{"formula": "Ni3Sn4 on an AlAs(001) substrate", "xc": "ML-r2SCAN", "interfacial energy [J/m²]": 0.99}
{"formula": "TaPd3 on an AlGaSb2(001) substrate", "xc": "ML-r2SCAN", "interfacial energy [J/m²]": 0.13}
{"formula": "VP on Ge(110)", "xc": "ML-r2SCAN", "interfacial energy [J/m²]": 1.54}
{"formula": "CaMg2 on a CdZnTe2(001) substrate", "xc": "ML-r2SCAN", "interfacial energy [J/m²]": -1.52}
{"formula": "ScGa2 on a BAs(110) substrate", "xc": "ML-r2SCAN", "interfacial energy [J/m²]": 0.64}
{"formula": "Ti3Rh5 on an InAlAs2(110) substrate", "xc": "ML-r2SCAN", "interfacial energy [J/m²]": 0.75}
{"formula": "V2B3 on an AlN(000-1) substrate", "xc": "ML-r2SCAN", "interfacial energy [J/m²]": 3.09}
{"formula": "Cu on a Ge(100) substrate", "xc": "ML-r2SCAN", "interfacial energy [J/m²]": 1.04}
{"formula": "VPt3 on CdSe(000-1)", "xc": "ML-r2SCAN", "interfacial energy [J/m²]": 0.99}
{"formula": "Cd on In2AsP(001)", "xc": "ML-r2SCAN", "interfacial energy [J/m²]": 0.49}
{"formula": "Mo on an AlGaN2(000-1) substrate", "xc": "ML-r2SCAN", "interfacial energy [J/m²]": 1.45}
{"formula": "Sc3CoC4 on a Ga2AsP(001) substrate", "xc": "ML-r2SCAN", "interfacial energy [J/m²]": -0.24}
{"formula": "ScP on an AlGaN2(0001) substrate", "xc": "ML-r2SCAN", "interfacial energy [J/m²]": 0.75}
{"formula": "ScGa on a Ga2AsP(001) substrate", "xc": "ML-r2SCAN", "interfacial energy [J/m²]": -0.40}
{"formula": "PdSi on a c-BN(110) substrate", "xc": "ML-r2SCAN", "interfacial energy [J/m²]": 3.60}
{"formula": "Hf2Au on a 4H-SiC(0001) substrate", "xc": "ML-r2SCAN", "interfacial energy [J/m²]": 1.42}
{"formula": "Ti3AlC2 on β-Ga2O3(100)", "xc": "ML-r2SCAN", "interfacial energy [J/m²]": -3.65}
{"formula": "LaPd5 on a Si(111) substrate, with segregated P", "xc": "ML-r2SCAN", "interfacial energy [J/m²]": -1.09}
{"formula": "Zr3Au on a Si(110) substrate", "xc": "ML-r2SCAN", "interfacial energy [J/m²]": -0.49}
{"formula": "MoPt2Si3 on a ZnO(000-1) substrate", "xc": "ML-r2SCAN", "interfacial energy [J/m²]": -0.84}
{"formula": "NbPtSi on a ZnSe(001) substrate", "xc": "ML-r2SCAN", "interfacial energy [J/m²]": 1.38}
{"formula": "Pt3Zn on a CdZnTe2(001) substrate", "xc": "ML-r2SCAN", "interfacial energy [J/m²]": 0.71}
{"formula": "V3Si on a ZnTe(001) substrate", "xc": "ML-r2SCAN", "interfacial energy [J/m²]": 1.27}
{"formula": "CuSe2 on an AlGaAs2(110) substrate", "xc": "ML-r2SCAN", "interfacial energy [J/m²]": 0.15}